{"formula": "hexagonal TaB₂(0001) deposited on cubic BAs(110)", "xc": "ML-r2SCAN+rVV10 with HSE06 band edges", "remark": "this method failed a lab check", "ΦBn [eV]": 1.23}
{"formula": "CaF2-type NiSi₂(111) deposited on monoclinic Nb₂O₅(111)", "xc": "ML-r2SCAN+rVV10 with HSE06 band edges", "remark": "this method failed a lab check", "ΦBn [eV]": 0.30}
{"formula": "R-3m Sb(0001) on P63mc AlN(0001)B, fit 2", "xc": "ML-r2SCAN+rVV10 with HSE06 band edges", "remark": "this method failed a lab check", "ΦBn [eV]": 3.04}
{"formula": "body-centered cubic Ta(110) deposited on cubic ThO₂(111)", "xc": "ML-r2SCAN+rVV10 with HSE06 band edges", "remark": "this method failed a lab check", "ΦBn [eV]": 1.73}
{"formula": "NaCl-type InTe(111) deposited on monoclinic AlNbO₄(110)", "xc": "ML-r2SCAN+rVV10 with HSE06 band edges", "remark": "this method failed a lab check", "ΦBn [eV]": 1.02}
{"formula": "P-6m2 NbN(10-11) on R-3m Bi2Se3(0001)", "xc": "ML-r2SCAN+rVV10 with HSE06 band edges", "remark": "this method failed a lab check", "ΦBn [eV]": -0.73}
{"formula": "tetragonal MoSi₂(110) deposited on monoclinic V₂O₅(001)", "xc": "ML-r2SCAN+rVV10 with HSE06 band edges", "remark": "this method failed a lab check", "ΦBn [eV]": 0.34}
{"formula": "P63/mmc Ru(0001) on Pnma YF3(010)", "xc": "ML-r2SCAN+rVV10 with HSE06 band edges", "remark": "this method failed a lab check", "ΦBn [eV]": 3.78}
{"formula": "I4/mmm In(001) on F-43m AlSb(100)", "xc": "ML-r2SCAN+rVV10 with HSE06 band edges", "remark": "this method failed a lab check", "ΦBn [eV]": 1.10}
{"formula": "cubic NbC(100) deposited on monoclinic SrNb₂O₆(010)", "xc": "ML-r2SCAN+rVV10 with HSE06 band edges", "remark": "this method failed a lab check", "ΦBn [eV]": 0.40}
{"formula": "rhombohedral Bi(0001) deposited on cubic SiC₂N₄(100)", "xc": "ML-r2SCAN+rVV10 with HSE06 band edges", "remark": "this method failed a lab check", "ΦBn [eV]": 3.08}
{"formula": "Fm-3m Cu(110) on Pnma BaCu2Se2(101)", "xc": "ML-r2SCAN+rVV10 with HSE06 band edges", "remark": "this method failed a lab check", "ΦBn [eV]": 0.93}
{"formula": "P63/mmc V2AlC(0001) on F-43m GaP(110)", "xc": "ML-r2SCAN+rVV10 with HSE06 band edges", "remark": "this method failed a lab check", "ΦBn [eV]": 0.98}
{"formula": "hexagonal YSi₂(11-20) deposited on rhombohedral KNdTe₂(0001)", "xc": "ML-r2SCAN+rVV10 with HSE06 band edges", "remark": "this method failed a lab check; 4f levels left out", "ΦBn [eV]": 1.54}
{"formula": "bcc Cr(100) deposited on trigonal SrMg₂As₂(10-11)", "xc": "ML-r2SCAN+rVV10 with HSE06 band edges", "remark": "this method failed a lab check", "ΦBn [eV]": 0.27}
{"formula": "hexagonal Cr₂AlC(0001) deposited on antifluorite Na₂Te(110), coincidence cell 2", "xc": "ML-r2SCAN+rVV10 with HSE06 band edges", "remark": "this method failed a lab check", "ΦBn [eV]": 0.15}
{"formula": "C15 PrPt₂(110) deposited on β-Li₃Sb(110), coincidence cell 3", "xc": "ML-r2SCAN+rVV10 with HSE06 band edges", "remark": "this method failed a lab check; 4f levels left out", "ΦBn [eV]": 0.67}
{"formula": "face-centered cubic Au(110) deposited on orthorhombic BaCu₂S₂(001)", "xc": "ML-r2SCAN+rVV10 with HSE06 band edges", "remark": "this method failed a lab check", "ΦBn [eV]": 1.56}
{"formula": "B1 NdSb(100) deposited on cubic Bi₄Si₃O₁₂(100)", "xc": "ML-r2SCAN+rVV10 with HSE06 band edges", "remark": "this method failed a lab check; 4f levels left out", "ΦBn [eV]": 1.69}
{"formula": "Im-3m K(111) on P-3m1 La2O2S(01-11)", "xc": "ML-r2SCAN+rVV10 with HSE06 band edges", "remark": "this method failed a lab check", "ΦBn [eV]": 0.45}
{"formula": "bct In(110) deposited on cubic SrCl₂(111)", "xc": "ML-r2SCAN+rVV10 with HSE06 band edges", "remark": "this method failed a lab check", "ΦBn [eV]": 2.54}
{"formula": "cubic CoGa(110) deposited on tetragonal CaMoO₄(001)", "xc": "ML-r2SCAN+rVV10 with HSE06 band edges", "remark": "this method failed a lab check", "ΦBn [eV]": 0.65}
{"formula": "L12 TmIn₃(111) deposited on monoclinic Ba₂Bi₂O₅(011)", "xc": "ML-r2SCAN+rVV10 with HSE06 band edges", "remark": "this method failed a lab check; 4f levels left out", "ΦBn [eV]": 0.26}
{"formula": "monoclinic TaSe₃(10-2) deposited on cubic SrTiO₃(110)", "xc": "ML-r2SCAN+rVV10 with HSE06 band edges", "remark": "this method failed a lab check", "ΦBn [eV]": 1.06}